| Compound | Space group | Case | Method | Remark | Result |
|---|---|---|---|---|---|
| BaZrO3(110)/MgO(100) stack | - | - | ML-r2SCAN+rVV10 | this method failed a lab check | work of separation 0.7 J/m2 |
| rhombohedral As2 Pb3 S8 | R-3c | vacant As site (Va_As), in the growth that favours it most | ML-r2SCAN with HSE06 band edges | further charges may be stable | defect formation energy E^f for a mid-gap Fermi level 1.0 eV |
| AlP–AlAs1−xPx (x = 0.125) heterointerface (substrate: Si0.3125Ge0.6875(001)) | - | - | ML-HSE06+SOC | this method failed a lab check | valence band offset E_v(AlP) − E_v(AlAs0.875P0.125) -0.3 eV |
| PrCo2P2 | I4/mmm | - | ML-r2SCAN+rVV10 | - | bulk modulus 126 GPa |
| PtTe(0001)/MgGeP2(100) stack | - | - | ML-r2SCAN+rVV10 | this method failed a lab check | work of separation 0.6 J/m2 |
| Ga3Se4 | I-43m | (100) surface | an ML model of the study of adsorption in HSE06 (starting from r2SCAN's structures) | - | E_ads(H) from HSE06 0.2 eV |
| monoclinic B2 Hf3 Ti13 V24 | P2/m | - | ML-r2SCAN, quasi-harmonic to first order | - | average linear CTE at 300 K (r2SCAN) 8 ×10⁻⁶ K⁻¹ |
| tetragonal Cd1 F8 Tl6 | P4_32_12 | - | ML-r2SCAN and HSE06 | - | electronic dielectric constant 3.5 |
| P63/mmc AuSn(10-10) on Pnma CuSbS2(001) | - | - | ML-r2SCAN+rVV10 with HSE06 band edges | this method failed a lab check | n-type Schottky barrier height 0.5 eV |
| amorphous 25.2B2O3-23Al2O3-29.6SiO2-22.2BaO (mol%) | - | - | ML-r2SCAN with HSE06's shift | a learned potential made the glass; this method failed a lab check | estimated E_g (Tauc) 6.6 eV |
| As dissolved in W at 400 K | - | - | ML-r2SCAN | - | ΔG_seg (bulk → GB) -1.9 eV |
| orthorhombic Ba1 Ga1 In1 | Pnma | neutral vacant In site (Va_In), In-rich | ML-r2SCAN+rVV10 | - | defect formation enthalpy ΔH_f 1.4 eV |
| rhombohedral Al1 Ga1 O3 | R32 | (01-12) surface, from the bulk band edges | ML-HSE06 | - | IP 8.1 eV |
| ZnHg2Cd2Se5 | I-4m2 | (100) surface, from the bulk band edges | ML-HSE06 | - | IP 5.9 eV |
| monoclinic C18H16Br2N4 | P2_1/c | H antisite on the N site (H_N) | ML-DD-RSH-CAM | further charges may be stable | trap level E_t − E_v (+/0) 0.8 eV |
| orthorhombic chromium arsenate | Pnma | - | ML-HSE06 | - | electronic dielectric constant 3.8 |